Estimated by a model fitted to DFT

Cmcm CaAg(001)/R-3m Bi$_2$Se$_3$(0001) junction | surrogate r2SCAN+rVV10 (remark: this method failed a lab check: work of separation) | ideal work of separation (W$_{sep}$): 1.48 J m-2
P6/mmm YSi2(11-20) on P63/mmc MnSb(10-11) | surrogate r2SCAN+rVV10 | ideal work of separation (W$_{sep}$): 1.73 J m-2
P6$_3$/mmc Ti(10-10)/Pnma Cr$_3$C$_2$(101) junction | surrogate r2SCAN+rVV10 | ideal work of separation (W$_{sep}$): 5.77 J m-2
P-31m CdAs$_2$O$_6$(10-12)/Fm-3m NaF(100) junction | surrogate r2SCAN+rVV10 | ideal work of separation (W$_{sep}$): 0.57 J m-2
P4/mbm Hf$_3$Si$_2$(110)/F-43m ZnS(111)A junction | surrogate r2SCAN+rVV10 (remark: this method failed a lab check: work of separation) | ideal work of separation (W$_{sep}$): 2.5 J m-2
Fm-3m Fe$_3$Si(111)/P4/mmm TiAl(110) junction | surrogate r2SCAN+rVV10 | ideal work of separation (W$_{sep}$): 3.54 J m-2
I-42m Zr$_3$GeO$_8$(101)/I4$_1$/amd ScVO$_4$(100) junction | surrogate r2SCAN+rVV10 | ideal work of separation (W$_{sep}$): 0.99 J m-2
Cmcm Pd$_3$Te$_2$(010)/P4$_2$/nmc Zn$_3$P$_2$(100) junction | surrogate r2SCAN+rVV10 (remark: this method failed a lab check: work of separation) | ideal work of separation (W$_{sep}$): 1.48 J m-2
P4$_2$/nmc Nb$_4$O$_5$(201)/Fm-3m CaF$_2$(111) junction | surrogate r2SCAN+rVV10 (remark: this method failed a lab check: work of separation) | ideal work of separation (W$_{sep}$): 0.83 J m-2
P2$_1$3 PtAl(110)/P4/mmm Sr$_2$Nb$_5$O$_9$(001) junction | surrogate r2SCAN+rVV10 | ideal work of separation (W$_{sep}$): 2.04 J m-2
Pm-3m TiRe(100)/P6/mmm YCu$_5$(10-10) junction | surrogate r2SCAN+rVV10 | ideal work of separation (W$_{sep}$): 3.98 J m-2
Cmcm CaAg(010)/Pnma Ir$_2$Si(100) junction | surrogate r2SCAN+rVV10 | ideal work of separation (W$_{sep}$): 2.89 J m-2
P6/mmm VB$_2$(10-11)/P4/mmm CuAu(101) junction | surrogate r2SCAN+rVV10 | ideal work of separation (W$_{sep}$): 2.48 J m-2
P-3m1 Ta$_2$C(0001)/I4/mmm NbPd$_3$(001) junction | surrogate r2SCAN+rVV10 | ideal work of separation (W$_{sep}$): 5.5 J m-2
P6$_3$/mmc Ti$_2$AlN(0001)/C2/m Zn$_2$V$_2$O$_7$(111) junction | surrogate r2SCAN+rVV10 (remark: this method failed a lab check: work of separation) | ideal work of separation (W$_{sep}$): 5.07 J m-2
Fm-3m Ir2P(111) on P6/mmm MgB2(10-10) | surrogate r2SCAN+rVV10 | ideal work of separation (W$_{sep}$): 4.13 J m-2
P-6m2 LiPd(0001)/Fm-3m SrF$_2$(111) junction | surrogate r2SCAN+rVV10 (remark: this method failed a lab check: work of separation) | ideal work of separation (W$_{sep}$): 0.64 J m-2
P4/nmm PaAs$_2$(001)/F-43m InAs(100) junction | surrogate r2SCAN+rVV10 (remark: this method failed a lab check: work of separation) | ideal work of separation (W$_{sep}$): 0.62 J m-2
P2$_1$/m Ir$_4$Si$_5$(100)/P4$_2$/nmc ZrO$_2$(101) junction | surrogate r2SCAN+rVV10 (remark: this method failed a lab check: work of separation) | ideal work of separation (W$_{sep}$): 1.66 J m-2
W-terminated tungsten carbide-structured WC(0001)–Ca(001) interface | surrogate r2SCAN+rVV10 (remark: this method has passed no lab check, and failed one on pairs that react) | separation work: 2.11 J m-2
Pm-3m HfIr$_3$(100)/P6$_3$/mmc CuS(0001) junction | surrogate r2SCAN+rVV10 | ideal work of separation (W$_{sep}$): 3.25 J m-2
P-3m1 Ag$_2$F(10-10)/C2/c Ta$_2$O$_5$(100) junction | surrogate r2SCAN+rVV10 (remark: this method failed a lab check: work of separation) | ideal work of separation (W$_{sep}$): 1.24 J m-2
C2/m Pt$_3$Si(11-1)/Pnma Ni$_2$Si(001) junction | surrogate r2SCAN+rVV10 | ideal work of separation (W$_{sep}$): 3.73 J m-2
P4/mcc TaTe$_4$(110)/I4$_1$md NbP(103) junction | surrogate r2SCAN+rVV10 | ideal work of separation (W$_{sep}$): 0.68 J m-2
P-6m2 NbN(10-12)/P6$_3$/mmc InGaO$_3$(10-12) junction | surrogate r2SCAN+rVV10 (remark: this method failed a lab check: work of separation) | ideal work of separation (W$_{sep}$): 3.43 J m-2
P6/mmm YB$_2$(10-11)/Pm-3m LaPd$_3$(111) junction | surrogate r2SCAN+rVV10 | ideal work of separation (W$_{sep}$): 2.43 J m-2
P63/mmc Cr2AlC(0001) on Fm-3m KI(100) | surrogate r2SCAN+rVV10 (remark: this method failed a lab check: work of separation) | ideal work of separation (W$_{sep}$): 0.44 J m-2
P-62m Pd2Si(0001) on P63/mmc C(0001) | surrogate r2SCAN+rVV10 | ideal work of separation (W$_{sep}$): 0.54 J m-2
F-43m GaP(111)A/P6$_3$/mmc SrCuAs(0001) junction | surrogate r2SCAN+rVV10 | ideal work of separation (W$_{sep}$): 0.87 J m-2
Pm-3m Cu$_3$Au(100)/P2$_1$ HfZrO$_4$(001) [ferroelectric hafnia (100)] junction | surrogate r2SCAN+rVV10 (remark: this method failed a lab check: work of separation) | ideal work of separation (W$_{sep}$): 1.31 J m-2
F-43m SiC(110) on P213 FeSi(110) | surrogate r2SCAN+rVV10 | ideal work of separation (W$_{sep}$): 4.16 J m-2
Pmmn Cu$_3$Al(001)/P4/mmm TiAl(101) junction | surrogate r2SCAN+rVV10 | ideal work of separation (W$_{sep}$): 3.4 J m-2